Estimated by a model fitted to DFT

Crystal, Theory, Remark, Interfacial work of separation [J/m2]
Pd (100) on top of Nb₃Au (100), ML-predicted r2SCAN+rVV10, -, 4.82
KH (110) on top of ThO₂ (110), ML-predicted r2SCAN+rVV10, -, 1.1
Nb₂Se₃ (101̄) on top of CoGa (110), ML-predicted r2SCAN+rVV10, -, 1.03
SnO₂ (101) on top of Mg₂PN₃ (100), ML-predicted r2SCAN+rVV10, -, 2.43
InGaN₂ (100) [wurtzite (11-20)] on top of Rb₂Te (110), ML-predicted r2SCAN+rVV10, -, 0.66
t-HfO₂ (100) on top of Lu₂O₃ (110), ML-predicted r2SCAN+rVV10, -, 3.27
BaWO₄ (001) on top of LaAsTe (101), ML-predicted r2SCAN+rVV10, -, 0.55
Sr (101̄1) on top of Ta₂Se₃ (101̄), ML-predicted r2SCAN+rVV10, -, 1.27
ScRh₃ (100) on top of NdMg₂ (100), ML-predicted r2SCAN+rVV10, -, 3.85
hexagonal Co (101̄1) on top of ZnPdF₆ (0001), ML-predicted r2SCAN+rVV10, this method failed a lab check: work of separation, 2.83
Pd₃B (001) on top of Cs (110), ML-predicted r2SCAN+rVV10, -, 1.24
SrHg (110) on top of YPd₃ (100), ML-predicted r2SCAN+rVV10, -, 2.66
CoGe₂ (201) on top of orthorhombic CsPbBr₃ (010), ML-predicted r2SCAN+rVV10, this method failed a lab check: work of separation, 0.5
Pm-3m ScAl3(110) on Pbam Ca2SnO4(010), ML-predicted r2SCAN+rVV10, this method failed a lab check: work of separation, 3.05
Nb₄O₅ (201) on top of CdCl₂ (0001), ML-predicted r2SCAN+rVV10, this method failed a lab check: work of separation, 0.46
Co₂MnGa (110) on top of Mo₂GaC (0001), ML-predicted r2SCAN+rVV10, -, 5
TiAl (101) on top of LaMg (110), ML-predicted r2SCAN+rVV10, -, 2.3
HfRu (100) on top of Cu₂CdGeTe₄ (001), ML-predicted r2SCAN+rVV10, this method failed a lab check: work of separation, 2.82
WN (0001) on top of SiSe₂ (100), ML-predicted r2SCAN+rVV10, this method failed a lab check: work of separation, 2.32
tetragonal YSi₂ (001) on top of TiO (201̄), ML-predicted r2SCAN+rVV10, -, 2.31
Co₂FeAl (111) on top of hexagonal YSi₂ (101̄0), ML-predicted r2SCAN+rVV10, -, 4.08
NdTe (100) on top of PtCoO₂ (112̄0), ML-predicted r2SCAN+rVV10, -, 2.56
Ni (001)/V-terminated V₃Si (001) stack, ML-predicted r2SCAN+rVV10, "this method has passed no lab check, and failed one on pairs that react", 5.02
Ni₂Ge (001) on top of PdSb₂ (110), ML-predicted r2SCAN+rVV10, -, 3.28